| formula | space group | system | theory | remark | result |
|---|---|---|---|---|---|
| CdGeAs2 (cadmium germanium diarsenide) | I-42d | sodium at an interstitial site (Na_i) | an ML model of the study of a defect (r²SCAN, against HSE06's band edges) | further charges may be stable | defect formation energy E_f (EF at midgap, most favorable chemical potentials) 0.90 eV |
| AlNbO(PO4)2 | P4/ncc | - | ML-r²SCAN+U and HSE06 | - | ε(0) 6.6 |
| aluminum(001) bonded to lanthanum indate (010) | - | - | ML-r²SCAN+rVV10 with HSE06 band edges | - | ΦBn 1.00 eV |
| ZnWO4 (zinc tungsten oxide) | Pnma | - | ML-r²SCAN+U | - | formation energy -2.02 eV atom⁻¹ |
| Au4Bi3Cs6Pt2 | P-3m1 | Bi/Au site exchange, charge: 0 | ML-DFT-r2SCAN | - | close anti-site pair energy 0.60 eV |
| Sr2Ca6Hf4SnO18 | P3m1 | interstitial Sn | ML-r²SCAN with HSE06 band edges | further charges may be stable | (0/-) acceptor level above the valence band 4.30 eV |
| amorphous Y89Nb11 oxynitride with 50% N | - | - | ML-r²SCAN with HSE06's shift | a learned potential made the glass; this method failed a lab check | predicted E_Tauc 3.01 eV |
| aluminum nitride (10-10)–Zr3Au interface | - | - | ML-DFT-r2SCAN | - | interface energy per unit area 1.43 J m⁻² |
| cubic magnesium ditelluride (100) on an orthorhombic gadolinium aluminate (001) substrate | - | - | ML-r²SCAN+rVV10 with HSE06 band edges | 4f levels left out | valence-band offset (MgTe2 minus GdAlO3) 3.11 eV |
| CaGaPt5 | P4/mmm | Ca/Pt site exchange, charge: 0 | ML-DFT-r2SCAN | - | close anti-site pair energy 2.26 eV |
| AcAuCo | P2_13 | - | ML-DFT-r2SCAN | - | room-temperature resistivity 78 uOhm cm |
| GeSn (12.5% Sn)–SiGe (75% Ge) heterointerface, coherently strained to (110)-oriented Si0.125Ge0.875 | - | - | ML-HSE06+SOC | this method failed a lab check | conduction-band offset (Si0.25Ge0.75 minus Ge0.875Sn0.125) 0.22 eV |